Approximate values from a learned model (not calculations):

We ran ML-r2SCAN+U+rVV10 on Cs2NaTi3F12 in R-3m and found that its mean phonon frequency is 251 cm-1. When rock salt SrPo is calculated with ML-r2SCAN+rVV10, the mean phonon frequency is 82 cm-1. We ran ML-r2SCAN+U on AuV2O6 in P-1 and found that its mean phonon frequency is 384 cm-1. When trigonal MgCa4O5 in P3m1, trigonal is calculated with ML-DFT-r2SCAN, the mean phonon frequency is 310 cm-1. When trigonal AgCuFeF6 in P-31c, trigonal is calculated with ML-DFT-r2SCAN, the mean phonon frequency is 248 cm-1. When tetragonal BaNdGaO4 in I4mm, tetragonal is calculated with ML-DFT-r2SCAN, the mean phonon frequency is 283 cm-1. When tetragonal Pb4ZrSi3O12 in I4mm, tetragonal is calculated with ML-DFT-r2SCAN, the mean phonon frequency is 379 cm-1. When tetragonal MnCu2P in I4_1/amd, tetragonal is calculated with ML-DFT-r2SCAN, the mean phonon frequency is 184 cm-1. When monoclinic Cr2O3F3 in P2/c, monoclinic is calculated with ML-r2SCAN+U+rVV10, the mean phonon frequency is 381 cm-1. We ran ML-DFT-r2SCAN on tetragonal Ba4Hf3O10 in I4/mmm, tetragonal and found that its mean phonon frequency is 269 cm-1. We ran ML-r2SCAN+U on rhombohedral NiBi2MnO6 in R3, rhombohedral and found that its mean phonon frequency is 312 cm-1. When cubic CaMgGe4 in F-43m, cubic is calculated with ML-DFT-r2SCAN, the mean phonon frequency is 147 cm-1. When monoclinic Ga2V4O9 in C2/c, monoclinic is calculated with ML-r2SCAN+U, the mean phonon frequency is 383 cm-1. When monoclinic CrV2O8 in C2/c, monoclinic is calculated with ML-DFT-r2SCAN, the mean phonon frequency is 423 cm-1. We ran ML-DFT-r2SCAN on hexagonal Li5Ga2Co3Se6S4 in P6_3/mmc, hexagonal and found that its mean phonon frequency is 215 cm-1. We ran ML-DFT-r2SCAN on cubic LaCoZn2 in I2_13, cubic and found that its mean phonon frequency is 129 cm-1. When monoclinic VBrO2F6 in P2/c, monoclinic is calculated with ML-r2SCAN+rVV10, the mean phonon frequency is 328 cm-1. We ran ML-r2SCAN+rVV10 on orthorhombic Ca3La3Mg2Sb10 in Ama2, orthorhombic and found that its mean phonon frequency is 121 cm-1. We ran ML-DFT-r2SCAN on Gd2Hf2O5Se2 in I4/mmm and found that its mean phonon frequency is 271 cm-1. We ran ML-DFT-r2SCAN on orthorhombic TaCoS in Pnma, orthorhombic and found that its mean phonon frequency is 235 cm-1. When orthorhombic SrBiO2Cl in Cmcm, orthorhombic is calculated with ML-DFT-r2SCAN, the mean phonon frequency is 230 cm-1. We ran ML-r2SCAN+U on orthorhombic Ba4Ge4O11 in Pmc2_1, orthorhombic and found that its mean phonon frequency is 310 cm-1. We ran ML-DFT-r2SCAN on tetragonal Ag2GaBS4 in I-4, tetragonal and found that its mean phonon frequency is 250 cm-1. We ran ML-DFT-r2SCAN on monoclinic MoCoNi4 in C2/m, monoclinic and found that its mean phonon frequency is 202 cm-1. When rhombohedral K2Li2SeSO8 in R3, rhombohedral is calculated with ML-DFT-r2SCAN, the mean phonon frequency is 419 cm-1. We ran ML-r2SCAN+U on MgCoPtO6 in P-31c and found that its mean phonon frequency is 414 cm-1. We ran ML-DFT-r2SCAN on NiN2 in Pnnm and found that its mean phonon frequency is 495 cm-1. We ran ML-DFT-r2SCAN on monoclinic K3Ca3AlCd3In2S12 in Pc, monoclinic and found that its mean phonon frequency is 182 cm-1. We ran ML-DFT-r2SCAN on As3Ga in Pm-3m and found that its mean phonon frequency is 136 cm-1. We ran ML-r2SCAN+U on orthorhombic MgFeTi4O10 in Amm2, orthorhombic and found that its mean phonon frequency is 385 cm-1. We ran ML-DFT-r2SCAN on NaSrIrH6 in F-43m and found that its mean phonon frequency is 798 cm-1. We ran ML-DFT-r2SCAN on monoclinic YGa3N4 in Cm, monoclinic and found that its mean phonon frequency is 371 cm-1.